# Approximate values from a learned model for possibly hypothetical materials

Calculations on Ni₆₉Ta₂₆Mg₅ amorphous alloy with ML-DFT-r2SCAN (remark: a learned potential made the glass) yield a density ρ of 11.6 g/cc.
Calculations on Ba₆PuO₈ (Fm3̄m, No. 225) with ML-DFT-HSE06 yield a predicted energy band gap of 2.9 eV.
With ML-DD-RSH-CAM, we obtain for lithium substituting for zinc (Li_Zn) in MgZnO₂ (Pmc2₁, No. 26) (remark: further charges may be stable) a trap level Et − Ev (0/-) of 2.3 eV.
With ML-DFT-HSE06, we obtain for CsYMnO3 (Cmcm) a predicted energy band gap of 3.2 eV.
With ML-DFT-r2SCAN, we obtain for the (102) Mg₁₃Ga₂₀Fe₉Ni₁₀ surface (P4̄, No. 81) an E_surf of 1.3 J m⁻².
Calculations on amorphous 64.9SiO₂–18.9B₂O₃–8.8Y₂O₃–7.4Al₂O₃ (mol%) with ML-r²SCAN with HSE06's shift (remark: a learned potential made the glass; this method failed a lab check) yield a predicted Tauc gap of 6.8 eV.
With ML-r²SCAN+rVV10 with HSE06 band edges, we obtain for a cubic Au(111) contact to cubic Cs₂ZrCl₆(111) (remark: this method failed a lab check) a Schottky barrier height for electrons of 1.8 eV.
With ML-DFT-r2SCAN, we obtain for amorphous 31.3Sc₂O₃–50.7SiO₂–17.9La₂O₃ (mol%) (remark: a learned potential made the glass) a formation energy per atom of -3.5 eV/atom.
Calculations on amorphous Si63Al25B7Ga5 oxide with ML-r²SCAN with HSE06's shift (remark: a learned potential made the glass; this method failed a lab check) yield a predicted Tauc gap of 6.2 eV.
Calculations on the (001) surface of Ca2GeSe3 (Cm) with ML-DFT-r2SCAN yield an ionization energy of 5.1 eV.
With ML-DFT-HSE06, we obtain for a-Sb₁₇As₁₄S₅₄Te₁₅ (remark: a learned potential made the glass) a predicted Eg (without band tails) of 1.9 eV.
With ML-DFT-r2SCAN, we obtain for W₃Au on top of a-Al₂O₃ (remark: a learned potential made the glass; this method failed a lab check) an eWF of 4.4 eV.
With ML-DFT-r2SCAN, we obtain for YbZnSn (P6₃mc, No. 186) a shear modulus μ of 42 GPa.
Calculations on ThAgAsO (P4/nmm) with ML-DFT-r2SCAN yield an E_f of -2.1 eV/atom.
With ML-r²SCAN+rVV10, we obtain for double-layer TiGeTe (remark: this method failed a lab check) an interfacial work of separation of 0.46 J m⁻².
Calculations on the (202̄1) Ra₄Ta₂O₉ surface (P6₃/m, No. 176) (from the bulk band edges) with ML-DFT-r2SCAN yield an ionization energy of 4.6 eV.
Calculations on (BrF₂)(AsF₆) (C2/c, No. 15) with ML-r²SCAN+rVV10 yield an effective hole mass of 19 m0.
With ML-r²SCANh, we obtain for Ti₃SnS₈ (P2, No. 3) a clamped-ion dielectric permittivity ε(∞) of 10.
Calculations on the PbTiO₃–SrZrO₃ heterointerface, strained to CaHfO₃ (001) with an ML model of a dielectric-dependent hybrid + spin-orbit coupling (remark: this method failed a lab check) yield a conduction band offset Ec(SrZrO₃) − Ec(PbTiO₃) of 2.0 eV.
Calculations on the (0001) Ba₂SbCl surface (R3̄m, No. 166) with ML-r²SCAN+rVV10 yield an ionization energy of 3.6 eV.
With ML-r²SCAN with HSE06 band edges, we obtain for the N-terminated diamond(110)/HfN interface (remark: this method failed a lab check) a Schottky barrier height for electrons of 2.5 eV.
Calculations on the (110) surface of La3RhO6 (Cmc21) with an ML model of the study of adsorption in HSE06 (starting from r²SCAN's structures) yield a HSE06 adsorption energy of OH of 0.3 eV.
With ML-DD-RSH-CAM with spin-orbit coupling, we obtain for SrZrSe₂S (Pnma, No. 62) a predicted energy band gap of 1.5 eV.
Calculations on a-Si₂₂Ga₂₈Te₄₂Se₈ with ML-DFT-HSE06 (remark: a learned potential made the glass) yield a predicted Eg (without band tails) of 1.9 eV.